Within ML-r2SCAN meta-GGA, Np2Rh3Sb [R-3m] is found to have a predicted band gap of 0.00 eV. One copper and one zinc atom with their lattice sites swapped in CuGe₂O₆Zn [C2/c] (charge: 0) was studied in ML-r2SCAN meta-GGA, where its energy to exchange two nearby atoms equals 0.44 eV. β-Al1.5In0.5O3/β-AlGaO3 on β-Al0.75Ga1.25O3(010) was studied in an ML model of a dielectric-dependent hybrid + spin-orbit coupling (remark: this method failed a lab check), where its electron barrier from the first layer into the second equals 0.38 eV. Within ML-r2SCAN with hybrid band edges, the a-Ti₀.₈Hf₀.₂O₁.₄₅N₀.₃₆/InAs heterojunction (remark: a learned potential made the glass; this method failed a lab check) is found to have an electron barrier of 1.76 eV. Cl₆K₂Th [P-3m1] was studied in ML-r2SCAN and r2SCAN+rVV10, where its static dielectric constant equals 7.6. One germanium and one nitrogen atom with their lattice sites swapped in Ge₄NTi₅ [Immm] (charge: 0) was studied in ML-r2SCAN meta-GGA, where its energy to exchange two nearby atoms equals 2.96 eV. GaGeTe(0001) covered by Ta₂C(10-10) was studied in ML-r2SCAN+rVV10 with HSE06 band edges (remark: this method failed a lab check), where its electron barrier equals 0.65 eV. Ca3Al2As28P14Pd [Cm] was studied in ML-r2SCAN meta-GGA, where its hole mass equals 1.00 m_e. Within ML-r2SCAN on a learned potential's paths, V_Ba migration in Ba₂Nb₂O₇ [Cmc2₁] (ion charge: 2, path: the easiest) is found to have a migration barrier of 1.85 eV. Within ML-r2SCAN meta-GGA, amorphous Fe₀.₄₅Ti₀.₂Co₀.₁P₀.₂₅ alloy (remark: a learned potential made the glass) is found to have a density of 6.38 g/cm³. AlAs0.375P0.625/Al0.625Ga0.375As0.125Sb0.875 on GaAs(001) was studied in ML-HSE06 + spin-orbit coupling (remark: this method failed a lab check), where its hole barrier from the first layer into the second equals -1.54 eV. Within ML-r2SCAN meta-GGA, SrIrF₆·2H₂O [P2₁/c] is found to have a formation energy of -2.02 eV/atom.